Note: every value here is a machine-learned estimate of the named method's result; none was calculated or measured. Some random noise has been added.

Within the surrogate r²SCAN+rVV10 approximation, the work of adhesion (energy per area to part the interface into relaxed surfaces, leaving the impurity where the energy is lower) for Cu(001) on Mo2N(001) with an amount of aluminum equivalent to 0.46 ML between them (remark: this method has passed no lab check, and failed one on pairs that react) takes the value 3.31 J/m2.
The surrogate r²SCAN segregation energy for the niobium interstitial at the junction of Bi (arsenic type) and Si(111) (remark: an idealized interface) is about -0.06 eV.
The short answer is that the surrogate r²SCAN best-site segregation energy for the molybdenum interstitial at the buried interface of Cu (fcc)-covered Si(001) (remark: an idealized interface) is -1.50 eV.
What does surrogate r²SCAN give for the segregation energy (energy change on moving the dopant from inside the semiconductor to its most stable interface site) of one fluorine atom in an interstitial position at the interface of Pd3B (relaxed from COD 1511295) on Si(001) (remark: an idealized interface)? about -1.19 eV.
Result for the (Zn_Si–Nb_Si) defect complex in zinc-blende Si0.5Ge0.5 (#216, an ordered alloy), surrogate HSE level, binding energy (positive if they attract) (between neutral defects): about 1.6 eV.
Going by surrogate r²SCAN, the interface segregation energy (lowest-energy interface site minus semiconductor bulk site) for the Ni_i defect at the interface between amorphous SiO1.22N0.52 and SiGe(001) (remark: an idealized interface; a learned potential made the glass) should be -0.6 eV.
Q: What is the surrogate r²SCAN+rVV10 relaxed work of separation for the Pb(001)/Ti-ended Ti2AlC(0001) junction incorporating an amount of oxygen equivalent to 1.25 ML (remark: this method has passed no lab check, and failed one on pairs that react)? A: 0.7 J/m2.
With exchange and correlation described by surrogate HSE, the capture energy (drop in energy on adding one neutral interstitial to the neutral cluster) for a single GaV defect in Ge with a single iron interstitial attached is about 3.6 eV.
